These calculated values have been blurred a little, so none is exact

When the 1NN complex of the Al-on-Si substitution with a single Cu interstitial in diamond cubic Si is calculated with approximate HSE06, the binding energy with pair and constituents neutral is 1.97 eV.